Estimates, from a fitted model

# ML-estimated ε_0; ML-estimated shear modulus μ [GPa]; ML-estimated Debye temperature Θ_D [kelvin]
promethium(III) sulfide (Im-3m): 19.5 39.2 308
Ca5Ta2Sb2O15: 23.2 85 509
Ag6Ge2Pd3O10: 11.1 20.5 222
Lu2BiCoO6: 22.0 66 336
Li4.73Ga0.27TeO6: 10.4 55 570
HoTiNbO6: 25.6 71 481
MgV2ZrO8: 12.5 48.2 483
La8Pt2C3N6O11: 16.9 45.3 330